Machine-learning estimates, not calculations

Crystal & Theory & Ideal work of separation (W_sep) [J m⁻²] \\
\hline
P-3m1 CaZn2P2(0001) on Fm-3m PbF2(111) & estimated r2SCAN+rVV10 & 0.96 \\
rhombohedral InSe(0001) deposited on trigonal InSiTe₃(0001) & estimated r2SCAN+rVV10 & 0.29 \\